According to ML-r2SCAN+rVV10, As20Sb19Se39Ta22 glass (remark: a learned potential made the glass) has an E_form of -0.40 eV atom⁻¹.
At the ML-r2SCAN+rVV10 level, Mg0.49Sn0.33Zr0.12Hf0.06O1.51 glass (remark: a learned potential made the glass) shows an E_form of -2.63 eV atom⁻¹.
At the ML-r2SCAN+rVV10 level, amorphous S6Te94 (remark: a learned potential made the glass) shows an E_form of 0.13 eV atom⁻¹.
According to ML-DFT-r2SCAN, glassy B11Co72Mo17 (remark: a learned potential made the glass) has an E_form of 0.14 eV atom⁻¹.